Estimates for ideal, clean interfaces

cubic YRh2(100)/rhombohedral Y2C(10-14) | surrogate r2SCAN+rVV10 | work of separation 2.96 J/m²
tetragonal Y2BiO2(001)/hexagonal NbAu2(11-20) | surrogate r2SCAN+rVV10 | work of separation 3.09 J/m²
Fm-3m Pd(100) on Pnma IrGe(011) | surrogate r2SCAN+rVV10 | work of separation 3.23 J/m²
cubic Ir2P(110)/rhombohedral BiI3(01-12) | surrogate r2SCAN+rVV10 (remark: this method failed a lab check: work of separation) | work of separation 1.07 J/m²
SrVO3(110) (cubic perovskite type) with a CuAu(101) overlayer | surrogate r2SCAN+rVV10 (remark: this method has passed no lab check, and failed one on pairs that react) | work of separation 0.87 J/m²
Be(0001) on TaN-ended TaN(11−21) (ε-TaN structure) | surrogate r2SCAN+rVV10 (remark: this method has passed no lab check, and failed one on pairs that react) | work of separation 2.87 J/m²
cubic Ti3AlN(110)/hexagonal PtSn(10-11) | surrogate r2SCAN+rVV10 | work of separation 4.41 J/m²
P63/mmc AlTi4N3(0001) on P63/mmc MoTe2(0001) | surrogate r2SCAN+rVV10 (remark: this method failed a lab check: work of separation) | work of separation 1.92 J/m²
Bi(0001) on MoN(0001) (δ-MoN structure) | surrogate r2SCAN+rVV10 (remark: this method has passed no lab check, and failed one on pairs that react) | work of separation 0.78 J/m²
hexagonal Ru(10-10)/rhombohedral CaSnF6(11-20) | surrogate r2SCAN+rVV10 (remark: this method failed a lab check: work of separation) | work of separation 0.77 J/m²
R-3m B13C2(01-15) on Pm-3m TiRu(100) | surrogate r2SCAN+rVV10 | work of separation 4.57 J/m²
cubic NbO(100)/cubic CsH(100) | surrogate r2SCAN+rVV10 (remark: this method failed a lab check: work of separation) | work of separation 0.84 J/m²
trigonal BaMg2As2(10-11)/SiC(100) (F-43m) | surrogate r2SCAN+rVV10 | work of separation 2.06 J/m²
Pnma IrSi(011) on Fm-3m La(100) | surrogate r2SCAN+rVV10 | work of separation 3.32 J/m²
rhombohedral MgCN2(01-12)/hexagonal ZnO(10-10) | surrogate r2SCAN+rVV10 | work of separation 1.51 J/m²
rhombohedral KDyS2(0001)/cubic LiBr(110) | surrogate r2SCAN+rVV10 | work of separation 0.28 J/m²
cubic LaPd3(111)/rhombohedral CaPtF6(01-12) | surrogate r2SCAN+rVV10 (remark: this method failed a lab check: work of separation) | work of separation 2.04 J/m²
tetragonal Nb4N5(100)/hexagonal Co(10-10) | surrogate r2SCAN+rVV10 | work of separation 2.49 J/m²
cubic YRh2(100)/trigonal La2O3(01-11) | surrogate r2SCAN+rVV10 (remark: this method failed a lab check: work of separation) | work of separation 1.47 J/m²
R-3m AgInO2(01-12) on P2/c ScNbO4(010) | surrogate r2SCAN+rVV10 | work of separation 0.93 J/m²
cubic Nb3Te(111)/hexagonal Re(0001) | surrogate r2SCAN+rVV10 | work of separation 4.14 J/m²
cubic HfMo2(111)/trigonal MgBe2N2(0001) | surrogate r2SCAN+rVV10 (remark: this method failed a lab check: work of separation) | work of separation 2.56 J/m²
tetragonal Mo5Ge3(100)/tetragonal Ca4Bi2O(001) | surrogate r2SCAN+rVV10 (remark: this method failed a lab check: work of separation) | work of separation 1.32 J/m²
orthorhombic K2S3(110)/orthorhombic Rb2S3(110) | surrogate r2SCAN+rVV10 | work of separation 0.55 J/m²
cubic YbHg(110)/cubic ZrC(100) | surrogate r2SCAN+rVV10 | work of separation 1.72 J/m²
P6/mmm YCo5(11-21) on R-3m KNdS2(0001) | surrogate r2SCAN+rVV10 (remark: this method failed a lab check: work of separation) | work of separation 0.51 J/m²
cubic TaIr3(111)/cubic NbIr3(110) | surrogate r2SCAN+rVV10 | work of separation 5.19 J/m²
orthorhombic PtSi(011)/orthorhombic SrGa2Te4(110) | surrogate r2SCAN+rVV10 (remark: this method failed a lab check: work of separation) | work of separation 1.24 J/m²
Si-terminated La2SiO5(010) (X1 oxyorthosilicate type) with a TiAl(101) overlayer | surrogate r2SCAN+rVV10 (remark: this method failed a lab check: a work of adhesion's change between two substrates) | work of separation 1.19 J/m²
cubic ScF3(100)/cubic BaSnO3(110) | surrogate r2SCAN+rVV10 | work of separation 2.04 J/m²
tetragonal Gd2BiO2(001)/tetragonal WB(001) | surrogate r2SCAN+rVV10 | work of separation 2.95 J/m²
orthorhombic TaB(001)/rhombohedral Sb(0001) | surrogate r2SCAN+rVV10 | work of separation 1.91 J/m²